Task: estimate the ML-r2SCAN+rVV10 result for Cl6KLi2Sc (R-3, No. 148).
Answer: ΔEf -2.3 eV per atom

Task: estimate the ML-r2SCAN meta-GGA result for Ca3Ge5N10Zn2 (I-4, No. 82).
Answer: shear modulus G 63 GPa

Task: estimate the ML-r2SCAN meta-GGA result for the (0 0 1) surface plane of FeSbSe (P2_1/c, No. 14).
Answer: surface energy 0.9 J m-2

Task: estimate the ML-HSE06+SOC result for the junction between Al0.5625Ga0.4375As0.1875P0.8125 and In0.125Al0.3125Ga0.5625As grown on GaAs(001) (remark: this method failed a lab check).
Answer: VBO (Al0.5625Ga0.4375As0.1875P0.8125 relative to In0.125Al0.3125Ga0.5625As) -0.5 eV

Q: What does ML-r2SCAN+rVV10 give for the MgTiTe4 homobilayer (remark: this method failed a lab check)?
A: The interfacial work of separation is 0.35 J m-2.

Task: estimate the ML-r2SCAN+rVV10 result for amorphous In46Zn32Si22 oxide (remark: a learned potential made the glass).
Answer: formation energy -2.0 eV per atom

Q: What does ML-r2SCAN meta-GGA give for the (1 0 1) surface plane of GaO6Pr2Sc (P2_1/c, No. 14) (remark: 4f levels left out)?
A: The ionization energy is 5.5 eV.

Q: What does ML-r2SCAN meta-GGA give for amorphous Zr0.75Nb0.25O2.125 (remark: a learned potential made the glass)?
A: The static relative permittivity εr is 24.

Q: What does ML-r2SCAN meta-GGA give for Al3Li2NaS6 (R3, No. 146)?
A: The average linear thermal expansion coefficient at 300 K is 12 10⁻⁶/K.

Q: What does ML-r2SCAN meta-GGA give for LiO4PtRh (Imma, No. 74)?
A: The shear modulus G is 51 GPa.

Task: estimate the ML-r2SCAN+U result for YFe2O5 (Pbam).
Answer: estimated Eg 0.9 eV

Q: What does ML-r2SCAN meta-GGA give for InNi2SnP2Pd2 (Pm)?
A: The shear modulus G is 45 GPa.

Task: estimate the ML-r2SCAN+rVV10 result for Mn2Se6Ta (C2/m, No. 12).
Answer: plasma frequency ωp 2.3 eV

Q: What does ML-HSE06 on a learned potential's paths give for O vacancy diffusion in MoO12Pb4Ti3 (I4mm, No. 107) (ion charge: -2, path: the easiest)?
A: The activation energy for migration is 0.6 eV.

Q: What does ML-r2SCAN meta-GGA give for a Co contact on CdTe(001)?
A: The interface energy E_int is 1.9 J m-2.

Q: What does ML-DFT (PBEsol) give for the (011) surface of Zn7Au(O2)8 (P1)?
A: The surface energy is 0.6 J m-2.

Q: What does ML-r2SCAN+rVV10 with HSE06 band edges give for the RuP2(101) (Pnnm)/Ba2ZnSb2(110) (Ibam) heterojunction?
A: The VBO (RuP2 relative to Ba2ZnSb2) is -0.5 eV.

Q: What does ML-r2SCAN meta-GGA give for CaO2 (C2/c, No. 15)?
A: The compression modulus is 103 GPa.

Task: estimate the ML-r2SCAN+rVV10 result for a film of TiAl(101) on α-cristobalite-type SiO2(001) (remark: this method failed a lab check).
Answer: ideal work of separation (W_sep) 2.3 J m-2

Q: What does ML-BEEF-vdW, on RPBE's structures give for the (1 1 3) surface plane of AuBi2Ho (P4/nmm, No. 129)?
A: The adsorption energy ΔE_H calculated with the BEEF-vdW functional is 0.1 eV.

Q: What does ML-r2SCAN and r2SCAN+rVV10 give for C5Li4MgN2O5 (P21)?
A: The high-frequency dielectric constant ε∞ is 2.6.

Task: estimate the ML-r2SCAN+rVV10 result for monolayer Bi2Se3 on Mo(110).
Answer: unrelaxed interfacial cleavage energy 4.8 J m-2

Q: What does ML-r2SCAN meta-GGA give for Ga in Al at 800 K?
A: The grain-boundary segregation free energy ΔG_seg is -0.2 eV.

Q: What does ML-r2SCAN meta-GGA give for amorphous Zn41In39Zr20 oxide (remark: a learned potential made the glass)?
A: The static relative permittivity εr is 17.

Q: What does ML-DD-r2SCANH with spin-orbit coupling give for GaPSZn (Pbcn, No. 60)?
A: The estimated Eg is 2.9 eV.

Q: What does ML-r2SCAN+rVV10 with HSE06 band edges give for a film of Rh(001) on TeO2(101)?
A: The electron injection barrier is 2.0 eV.

Q: What does ML-r2SCAN+rVV10 give for AuO6SbZn2 (P2/m, No. 10)?
A: The ΔEf is -1.3 eV per atom.

Q: What does ML-r2SCAN with HSE06 band edges give for Rb on Sr's site in Rb2SrPuO4 (P2/m) (remark: further charges may be stable)?
A: The (0/+) donor level above the valence band is 0.4 eV.

Task: estimate the ML-HSE06 hybrid DFT result for AsCl3GdHTe (P-1, No. 2).
Answer: estimated Eg 2.4 eV

Q: What does ML-r2SCAN+rVV10 with HSE06 band edges give for the Sb_i defect in ordered In0.75Al0.25Sb (P-43m, No. 215) (at the allowed chemical potentials that minimize its formation energy) (remark: further charges may be stable)?
A: The ΔHf (EF = E_VBM + Eg/2) is 2.8 eV.

Task: estimate the ML-r2SCAN meta-GGA result for Mg2O8SrV2 (R3c, No. 161).
Answer: estimated Eg 4.0 eV

Task: estimate the ML-HSE06 hybrid DFT result for AcCaNS (P-1, No. 2).
Answer: high-frequency dielectric constant ε∞ 5.4